Rough figures, taken from calculations and perturbed at random

Compound & Symmetry & Case & Method & Remark & Result \\
\hline
monoclinic ZrO2 & P21/c & Sc on Zr's site next to Ta on Zr's site & approximate HSE06 & - & binding energy of the complex (positive means attraction) for Sc_Zr^{0} + Ta_Zr^{+1} ⇌ (Sc_Zr-Ta_Zr)^{+1} -0.22 eV \\
4H-carborundum & - & fluorine interstitial adjacent to substitutional germanium on the silicon site & approximate HSE06 & - & binding energy of the complex (positive means attraction) for Ge_Si^{0} + F_i^{-1} ⇌ (Ge_Si-F_i)^{-1} 0.02 eV \\
sapphire (aluminium oxide) & - & substitutional silicon on the aluminum site adjacent to substitutional lanthanum on the aluminum site & approximate HSE06 & - & binding energy of the complex (positive means attraction) for EF = Ev + Eg/2 0.4 eV \\
zincite (zinc(II) oxide) & - & missing zinc atom adjacent to substitutional chlorine on the oxygen site & approximate HSE06 & - & binding energy of the complex (positive means attraction) for neutral defects 3.04 eV \\
wurtzite AlN & P63mc & Ga on Al's site next to Sc on Al's site & approximate HSE06 & - & binding energy of the complex (positive means attraction) for Ga_Al^{0} + Sc_Al^{0} ⇌ (Ga_Al-Sc_Al)^{0} -0.03 eV \\
hexagonal lanthanum(III) oxide & P-3m1 & missing lanthanum atom adjacent to substitutional yttrium on the lanthanum site & approximate HSE06 & - & binding energy of the complex (positive means attraction) for Y_La^{0} + V_La^{-3} ⇌ (Y_La-V_La)^{-3} 0.47 eV \\
cubic yttrium(III) oxide & Ia-3 & substitutional nitrogen on the oxygen site adjacent to substitutional germanium on the yttrium site & approximate HSE06 & - & binding energy of the complex (positive means attraction) for Ge_Y^{+1} + N_O^{-1} ⇌ (Ge_Y-N_O)^{0} 1.16 eV \\
MgO & Fm-3m & vacancy of Mg next to interstitial H & approximate HSE06 & - & binding energy of the complex (positive means attraction) for V_Mg^{-1} + H_i^{+1} ⇌ (V_Mg-H_i)^{0} 2.54 eV \\
zinc-blende boron monoarsenide & - & hydrogen interstitial adjacent to substitutional carbon on the arsenic site & approximate HSE06 & - & binding energy of the complex (positive means attraction) for C_As^{-1} + H_i^{0} ⇌ (C_As-H_i)^{-1} 1.39 eV \\
ordered Hf0.5Zr0.5O2 & Pc & substitutional yttrium on the zirconium site adjacent to substitutional tungsten on the hafnium site, an ordered alloy & approximate HSE06 & - & binding energy of the complex (positive means attraction) for W_Hf^{-2} + Y_Zr^{-1} ⇌ (W_Hf-Y_Zr)^{-3} 0.45 eV \\
cubic Sc2O3 & Ia-3 & interstitial H next to interstitial H & approximate HSE06 & - & binding energy of the complex (positive means attraction) for Fermi level at the host's own trapped hole's level -0.37 eV \\
ZB gallium(III) arsenide & - & substitutional silicon on the gallium site adjacent to substitutional magnesium on the gallium site & approximate HSE06 & - & binding energy of the complex (positive means attraction) for Mg_Ga^{-1} + Si_Ga^{+1} ⇌ (Mg_Ga-Si_Ga)^{0} 0.5 eV \\
tungstenite (tungsten disulphide) & P6_3/mmc & substitutional nitrogen on the sulfur site adjacent to substitutional molybdenum on the tungsten site & approximate HSE06 & - & binding energy of the complex (positive means attraction) for Mo_W^{0} + N_S^{-1} ⇌ (Mo_W-N_S)^{-1} 0.06 eV \\
zircon-type ZrSiO4 & - & substitutional aluminum on the silicon site adjacent to substitutional aluminum on the silicon site & approximate HSE06 & - & binding energy of the complex (positive means attraction) for Al_Si^{0} + Al_Si^{0} ⇌ (Al_Si-Al_Si)^{0} 0.65 eV \\
beta-Si3N4 & P63/m & Mg on Si's site next to O on N's site & approximate HSE06 & the host may rearrange around O_N(0) & binding energy of the complex (positive means attraction) for neutral defects 5.56 eV \\
elemental silicon-I & - & carbon interstitial adjacent to gold at a substitutional site & approximate HSE06 & Au_Si–C_i(-1) can rearrange into a lower defect; Au_Si–C_i can rearrange into a lower defect & binding energy of the complex (positive means attraction) for Au_Si^{-1} + C_i^{0} ⇌ (Au_Si-C_i)^{-1} 1.61 eV \\
monoclinic hafnium dioxide & P2_1/c & substitutional titanium on the hafnium site adjacent to substitutional magnesium on the hafnium site & approximate HSE06 & Mg_Hf–Ti_Hf(-4) may not be converged & binding energy of the complex (positive means attraction) for Mg_Hf^{-2} + Ti_Hf^{-2} ⇌ (Mg_Hf-Ti_Hf)^{-4} -0.38 eV \\
carbon & Fd-3m & silicon at a substitutional site adjacent to aluminum at a substitutional site & approximate HSE06 & - & binding energy of the complex (positive means attraction) for neutral defects -1.4 eV \\
α-quartz germanium oxide & P3_121 & hydrogen interstitial adjacent to substitutional yttrium on the germanium site & approximate HSE06 & the host may rearrange around Y_Ge–H_i(+2); Y_Ge can rearrange into a lower defect; the host may rearrange around Y_Ge(+1) & binding energy of the complex (positive means attraction) for Y_Ge^{+1} + H_i^{+1} ⇌ (Y_Ge-H_i)^{+2} 0.78 eV \\
α-quartz silicon dioxide & P3_221 & hydrogen interstitial adjacent to substitutional germanium on the silicon site & approximate HSE06 & - & binding energy of the complex (positive means attraction) for EF = Ev + Eg/2 -0.06 eV \\
zinc-blende gallium(III) phosphide & F-43m & substitutional tellurium on the phosphorus site adjacent to substitutional magnesium on the gallium site & approximate HSE06 & - & binding energy of the complex (positive means attraction) for EF = Ev + Eg/2 0.7 eV \\
α-gallium(III) nitride & - & substitutional oxygen on the nitrogen site adjacent to substitutional beryllium on the gallium site & approximate HSE06 & - & binding energy of the complex (positive means attraction) for neutral defects 4 eV \\
monoclinic gallia & - & substitutional zinc on the gallium site adjacent to substitutional carbon on the oxygen site & approximate HSE06 & - & binding energy of the complex (positive means attraction) for neutral defects 2.01 eV \\
2H-molybdenum(IV) sulfide & P6_3/mmc & substitutional nitrogen on the sulfur site adjacent to substitutional carbon on the sulfur site & approximate HSE06 & - & binding energy of the complex (positive means attraction) for C_S^{0} + N_S^{-1} ⇌ (C_S-N_S)^{-1} 0.8 eV \\